| crystal | space group | case | method | remark | result |
|---|---|---|---|---|---|
| Al4CdAs4S | R3m, no. 160 | vacancy on the S sublattice, growth conditions most conducive to defect formation | ML-r2SCAN with HSE06 band edges | further charges may be stable | formation energy (charge 0, Fermi level at VBM) 1.11 eV |
| Pt6LuYO16 | R-3m, no. 166 | - | ML-r2SCAN+rVV10 | probably metallic, and in good metals electrons carry most of the heat | lower limit of lattice thermal conductivity 1.05 W m⁻¹ K⁻¹ |
| K3ScF6 | P6322 | - | ML-HSE06 hybrid DFT | - | predicted minimum direct band gap with spin-orbit coupling 8.73 eV |
| GaCuYSrO5 | Cc, no. 9 | - | ML-r2SCAN meta-GGA | - | me*[001] 0.96 m_0 |
| Cu24Sn3GePd4 | Imm2, no. 44 | - | ML-r2SCAN meta-GGA | - | quasi-static Q_LSPR (−ε1/ε2) at 633 nm 0.84 |
| Cs3MgS3 | P21/c | - | ML-r2SCAN+rVV10 | - | longitudinal sound velocity 2.94 km s⁻¹ |
| GaFe2MnO6 | P-1, no. 2 | - | ML-r2SCAN+U | - | elastic stiffness constant C66 86.6 GPa |
| WNb2In5 | Pbam, no. 55 | - | ML-r2SCAN meta-GGA | - | cohesive energy of the solid 4.04 eV/atom |